Estimates, from a fitted model

yeah SnGa8Mg6BaSe21 has an ML-estimated thermal expansion coefficient of 9 ppm/°C

"Na3Ge5 (Cmcm, orthorhombic)","ML-estimated thermal expansion coefficient α","22 ×10⁻⁶ K⁻¹"

Key facts about ZnH18I2O9
• ML-estimated linear thermal expansion coefficient: 25.8 ×10⁻⁶ K⁻¹